Estimated by a model fitted to DFT

| crystal | functional | remark | result |
|---|---|---|---|
| LaPd3 (100) covered by TiRu (100) | ML-r²SCAN+rVV10 | - | ideal work of separation (W_sep) 5.17 J m⁻² |
| rubidium chloride (100) covered by Sr2Sn (100) | ML-r²SCAN+rVV10 | - | ideal work of separation (W_sep) 0.33 J m⁻² |
| Pm-3m TiRu(111) on Pm-3n Nb3Au(111) | ML-r²SCAN+rVV10 | - | ideal work of separation (W_sep) 5.73 J m⁻² |
| lithium antimonide (100) covered by titanium carbide (100) | ML-r²SCAN+rVV10 | this method failed a lab check: work of separation | ideal work of separation (W_sep) 0.95 J m⁻² |
| platinum (111) on a cobalt monosilicide (001) substrate | ML-r²SCAN+rVV10 | this method has passed no lab check, and failed one on pairs that react | separation work 3.82 J m⁻² |
| indium phosphide (110) covered by cesium auride (100) | ML-r²SCAN+rVV10 | - | ideal work of separation (W_sep) 0.91 J m⁻² |
| titanium diantimonide (112) covered by ZrRh3 (110) | ML-r²SCAN+rVV10 | - | ideal work of separation (W_sep) 3.68 J m⁻² |
| scandium nitride (100) covered by Sr3P2O8 (01-15) | ML-r²SCAN+rVV10 | - | ideal work of separation (W_sep) 0.89 J m⁻² |
| lanthanum (111) on a Nb-terminated niobium diboride (0001) substrate | ML-r²SCAN+rVV10 | this method has passed no lab check, and failed one on pairs that react | separation work 3.07 J m⁻² |
| LaCuO3 (01-12) covered by body-centered cubic tungsten (110) | ML-r²SCAN+rVV10 | - | ideal work of separation (W_sep) 5.96 J m⁻² |
| RbSmSe2 (10-14) covered by NbAu2 (10-10) | ML-r²SCAN+rVV10 | this method failed a lab check: work of separation | ideal work of separation (W_sep) 1.84 J m⁻² |
| C2/m TaAs2(10-1) on P6/mmm SrPd5(10-10) | ML-r²SCAN+rVV10 | - | ideal work of separation (W_sep) 2.58 J m⁻² |
| iron monosilicide (110) covered by copper indium sulfide (110) | ML-r²SCAN+rVV10 | - | ideal work of separation (W_sep) 1.47 J m⁻² |
| Ru(0001) on Ga2O3(010) (β-gallia structure) | ML-r²SCAN+rVV10 | this method failed a lab check: a work of adhesion's change between two substrates | separation work 2.34 J m⁻² |
| lithium (110) covered by scandium monogermanide (010) | ML-r²SCAN+rVV10 | - | ideal work of separation (W_sep) 1.21 J m⁻² |
| Pt2Ge (10-11) covered by lanthanum bismuthide (100) | ML-r²SCAN+rVV10 | - | ideal work of separation (W_sep) 2.12 J m⁻² |